We used a machine-learned model to estimate what the named method would give for every value below; these are not calculations or measurements. Some random noise has been added.

Estimated HSE06 puts the defect binding energy (pair and separate parts all uncharged, positive means bound) for the 1NN complex of the O monovacancy with the Mg-on-Ce substitution in CeO2 (Fm-3m) at 3.3 eV.
For zinc-blende GaSb with a single S atom replacing Sb sitting right next to Re substituting for Ga (remark: all defects neutral), we find the estimated HSE06 binding energy to be 0.7 eV.
For the pair dissociation energy (energy needed to split the neutral pair into isolated neutral defects) of the first-neighbour pair formed by As on the Si sublattice and Bi on the Si sublattice in Si3N4, estimated HSE06 yields about 1.2 eV.
The table lists the estimated HSE06 binding energy (drop in energy from two distant neutral defects to one neutral pair) for the first-neighbour pair formed by a single Ti atom replacing Ga and a single Br atom replacing As in GaAs as about 0.4 eV.
Here the binding energy (cost of moving the two defects far apart, all species neutral) for a complex of one Ru atom in place of a host Sr atom and an extra F atom between lattice sites at nearest-neighbour separation in SrTiO3 is given by estimated HSE06 as about 4.12 eV.
Within the estimated HSE06 approximation, the pair binding energy (energy of the isolated neutral defects minus that of the neutral pair) for In at a site normally held by Si next to one Cl atom in place of a host O atom in zircon, ZrSiO4 takes the value 6.4 eV.
The estimated HSE06 neutral complex binding energy for the first-neighbour pair formed by Mn on the Ga sublattice and the Sb monovacancy in zinc-blende GaSb is 0.71 eV.
